Estimates for ideal, clean interfaces

We ran ML-estimated r²SCAN+rVV10 on Zn2V2O7 (110) on RhF3 (01-12) and found that its work of separation (WoS) is 1.15 J/m².
When NiSb (0001) on Zn (0001) is calculated with ML-estimated r²SCAN+rVV10, the work of separation (WoS) is 2.57 J/m².
When Im-3m W(111) on I4/m Ga2Te5(101) is calculated with ML-estimated r²SCAN+rVV10 (remark: this method failed a lab check: work of separation), the work of separation (WoS) is 2.9 J/m².
We ran ML-estimated r²SCAN+rVV10 on Mo (111) on Ca (111) and found that its work of separation (WoS) is 2.35 J/m².
When Cs2HgO2 (001) on ZnSe2 (100) is calculated with ML-estimated r²SCAN+rVV10, the work of separation (WoS) is 0.27 J/m².
When Fd-3m NdPt2(111) on P4/nmm BiOCl(001) is calculated with ML-estimated r²SCAN+rVV10 (remark: this method failed a lab check: work of separation), the work of separation (WoS) is 1.06 J/m².
We ran ML-estimated r²SCAN+rVV10 on V2B3 (010) on Nb4N5 (001) and found that its work of separation (WoS) is 5.73 J/m².
When FeNi3 (100) on V (100) is calculated with ML-estimated r²SCAN+rVV10, the work of separation (WoS) is 4.96 J/m².